crystal  symmetry  case  functional  remark  result
RbKZnSn  P21/m  -  ML-DFT (r2SCAN)  -  estimated E_gap 0.57 eV
melt-quenched amorphous Mo₆₆Co₂₂P₁₂ (at.%)  -  -  ML-DFT (r2SCAN)  a learned potential made the glass  density (d) 9.36 g/cm3
orthorhombic Ag₂SO₄ (111) with a monoclinic Ba₃As₁₄ (011) overlayer  -  -  ML-r2SCAN+rVV10  this method failed a lab check  separation work 0.69 J/m²
V₄ZnGe₇(118) surface  I4̄m2, #119  -  ML-DFT (LDA)  -  surface energy γ 1.62 J/m²
Zr₃₆O₃₇  Amm2, #38  -  ML-hybrid DFT (HSE06)  -  estimated E_gap 0.00 eV
ScMn₄Al₄InGa₃  I4̄m2, #119  -  ML-DFT (r2SCAN)  -  shear modulus μ 60 GPa
In (101) deposited on LaScO₃ (100)  -  -  ML-r2SCAN+rVV10  this method failed a lab check  ideal work of separation (W_sep) 0.78 J/m²
Fe₄Tl₃As₄(001) surface  I4/mmm, #139  -  ML-DFT (r2SCAN)  -  surface energy γ 0.14 J/m²
TaGe₂(001) surface  Pmmn, #59  -  ML-DFT (r2SCAN)  -  surface energy γ 1.48 J/m²
Cu₂CdSnSe₂S₂  C2, #5  Dy_Cd  ML-r2SCAN with HSE06 band edges  further charges may be stable; 4f levels left out  charge-state transition level (+1/0) referenced to the VBM 0.85 eV
CeAl₅ZnCo₃Rh₆  P4/mmm, #123  Ce/Co site exchange, charge: 0  ML-DFT (r2SCAN)  -  antisite pair formation energy (nearby sites) 3.24 eV
Cu₂ScAlO₄  P3̄m1, #164  Cr_Sc  ML-r2SCAN with HSE06 band edges  further charges may be stable  charge-state transition level (+1/0) referenced to the VBM 0.57 eV